Estimated by a model fitted to DFT

3C-SiC [F-43m], Ti on C's site next to interstitial Cr by ML-estimated hybrid DFT (HSE06) (remark: shallow levels aren't counted) => (2+/3+) thermodynamic transition level above the valence band edge 0.37 eV
HfZrO4 [Pc], Mg on Zr's site next to Ta on Hf's site, an ordered alloy by surrogate hybrid DFT (HSE06) (remark: shallow levels aren't counted) => (5-/3-) thermodynamic transition level below the conduction band edge 0.2 eV
gallium arsenide, Y-As pair (Y_Ga–As_Ga) by surrogate hybrid DFT (HSE06) => pair binding energy (As_Ga⁰ + Y_Ga⁰ -> (As_Ga–Y_Ga)⁰, energy cost of separating the pair) 0.2 eV
beta-gallium(III) oxide, Ti-As pair (Ti_Ga–As_Ga) by surrogate hybrid DFT (HSE06) => pair binding energy (As_Ga²⁺ + Ti_Ga⁺ -> (As_Ga–Ti_Ga)³⁺, energy cost of separating the pair) -0.59 eV
low quartz (silica), Li-Ge pair (Liᵢ–Ge_Si) by surrogate hybrid DFT (HSE06) (remark: shallow levels aren't counted) => (-/+) thermodynamic transition level above the valence band edge 5.45 eV
ordered crystalline IGZO, Bᵢ diffusion, q=-1 by surrogate hybrid DFT (HSE06) => migration barrier 1.48 eV
zinc telluride, Co-S pair (Coᵢ–S_Te) by ML-estimated hybrid DFT (HSE06) (remark: shallow levels aren't counted) => (-/0) thermodynamic transition level above the valence band edge 2.11 eV
α-Al2O3 [R-3c], In on Al's site next to P on O's site by estimated hybrid DFT (HSE06) (remark: shallow levels aren't counted) => (3+/5+) thermodynamic transition level above the valence band edge 0.82 eV
rhombohedral LAO, Nb-Ag pair (Nb_La–Ag_La) by ML-predicted hybrid DFT (HSE06) => pair binding energy (EF at midgap, energy cost of separating the pair) 0.87 eV
hexagonal La2O3 [P-3m1], P on La's site next to interstitial La by surrogate hybrid DFT (HSE06) => pair binding energy (P_La⁰ + Laᵢ³⁺ -> (P_La–Laᵢ)³⁺, energy cost of separating the pair) 1.39 eV
baddeleyite-type hafnia, Ca-C pair (Ca_Hf–C_Hf) by estimated hybrid DFT (HSE06) (remark: shallow levels aren't counted) => (6-/4-) thermodynamic transition level above the valence band edge 5.5 eV
monoclinic zirconium dioxide, Coᵢ diffusion, q=+2 by ML-predicted DFT (r2SCAN) => migration barrier 3.16 eV
zinc-blende SiGe [F-43m], Bi on Ge's site next to a vacancy of Si, an ordered alloy by ML-hybrid DFT (HSE06) => pair binding energy (neutral pair from neutral constituents, energy cost of separating the pair) 2.01 eV
tetragonal tin monoxide, Laᵢ diffusion, q=+3 by surrogate DFT (r2SCAN) => migration barrier 1.24 eV
zinc oxide, N-Mg pair (N_O–Mg_Zn) by surrogate hybrid DFT (HSE06) => pair binding energy (Mg_Zn⁰ + N_O⁰ -> (Mg_Zn–N_O)⁰, energy cost of separating the pair) 0.01 eV
diamond cubic Si [Fd-3m], Bi on Si's site next to interstitial Cl by estimated hybrid DFT (HSE06) => pair binding energy (neutral pair from neutral constituents, energy cost of separating the pair) 0.58 eV
gallium nitride, Cu-vacancy pair (Cuᵢ–V_Ga) by surrogate hybrid DFT (HSE06) => pair binding energy (V_Ga⁻ + Cuᵢ⁺ -> (V_Ga–Cuᵢ)⁰, energy cost of separating the pair) 3.58 eV
wurtzite beryllium oxide [P6₃mc], vacancy-Sb pair (V_O–Sb_Be) by ML-estimated hybrid DFT (HSE06) => pair binding energy (Sb_Be⁺ + V_O⁺ -> (Sb_Be–V_O)²⁺, energy cost of separating the pair) 2.43 eV
fluorite-type nickel disilicide, Ni-vacancy-assisted migration of Ni-site P by estimated DFT (r2SCAN) => migration barrier 2.66 eV
rutile SnO2 [P42/mnm], Ga on Sn's site next to interstitial Na by ML-hybrid DFT (HSE06) => pair binding energy (Ga_Sn⁻ + Naᵢ⁺ -> (Ga_Sn–Naᵢ)⁰, energy cost of separating the pair) 0.71 eV
ZrSiO4 [I41/amd], Cl on O's site next to Ti on Si's site by estimated hybrid DFT (HSE06) (remark: shallow levels aren't counted) => (-/0) thermodynamic transition level above the valence band edge 5.59 eV
germanium, Li-Bi pair (Liᵢ–Bi_Ge) by surrogate hybrid DFT (HSE06) => pair binding energy (Bi_Ge⁺ + Liᵢ⁺ + 2 e⁻ -> (Bi_Ge–Liᵢ)⁰, energy cost of separating the pair) 0.06 eV
orthorhombic nickel monosilicide, Si-vacancy-assisted migration of Si-site Sn by surrogate DFT (r2SCAN) => migration barrier 1.85 eV
h-boron nitride [P6₃/mmc], Re-Cl pair (Re_B–Cl_N) by ML-predicted hybrid DFT (HSE06) => pair binding energy (Cl_N²⁺ + Re_B⁺ -> (Cl_N–Re_B)³⁺, energy cost of separating the pair) -0.85 eV